Machine-learning estimates, not calculations

[ML-estimated r2SCAN+rVV10] Al₃Sc(111) in contact with Si₂N₂O(110) (sinoite type) (remark: this method failed its lab check): work of separation = 1.88 J/m²